Rough figures, taken from calculations and perturbed at random

## wurtzite GaN, Fe on Ga's site next to a vacancy of Ga
approximate HSE06 results
transition level above valence band (0/-1): 1.19 eV

## θ-Al2O3, Hf at an Al site next to a missing O atom
approximate HSE06 results
0/-1 ionization level above the VBM: 6.22 eV

## monoclinic HfO2 (P21/c), interstitial H next to interstitial O
approximate HSE06 results
ε(+2/+1) above the valence band maximum: 0.64 eV

## 2H-MoS2 (P63/mmc), complex of an empty S lattice site and a vacancy left by a missing S atom at nearest-neighbour separation
approximate HSE06 results
remark: v_S–v_S(-3) has its parts in two layers
ε(-1/-3) − E_V: 1.48 eV

## diamond (C), Mg substituting for C paired with a missing C atom
approximate HSE06 results
ε(0/-1) referenced to the valence band edge: 2.28 eV

## 4H-SiC (P63mc), nearest-neighbor pair of interstitial O and Mg substituting for Si
approximate HSE06 results
thermodynamic -1/-2 level above the valence band: 2.6 eV

## β-Si3N4, complex of a carbon atom occupying a nitrogen site and a P_Si substitution
approximate HSE06 results
remark: some electrons of C_N–P_Si(-4) may be the host's own; C_N–P_Si(-4) may not be converged
transition level above valence band (-2/-4): 5.48 eV

## germanium, As occupying one Ge site with the As_Ge substitutional defect as its nearest neighbour
approximate HSE06 results
+2/+1 ionization level above the VBM: 0.58 eV